Learned estimates of DFT results

formula	space group	method	result
Ca2GaIrO6 (calcium gallium iridium oxide)	P21/c	ML-r2SCAN	second-order elastic constant C44 86.6 GPa
MoNbB3 (molybdenum niobium boride)	Cmcm	ML-r2SCAN	solar absorptance at zero transmittance 32.5 %
As3 La6 P2 Sb1	Imm2	ML-r2SCAN+rVV10	interband part of Im ε(ω) at a photon energy of 0.75 eV 8.1
K3ScSb2	P21/c	ML-r2SCAN+rVV10	predicted lowest direct energy gap with spin–orbit effects 1.43 eV